# Surrogate-model predictions (not first-principles results)

When indium silicon oxynitride glass (In$_{0.69}$Si$_{0.31}$O$_{0.793}$N$_{0.574}$) is calculated with ML-r²SCAN+rVV10 (remark: a learned potential made the glass), the Young's modulus E is 115 GPa.
When Te$_{0.45}$Si$_{0.23}$S$_{0.2}$Sb$_{0.12}$ glass is calculated with ML-r²SCAN+rVV10 (remark: a learned potential made the glass), the Young's modulus E is 15.6 GPa.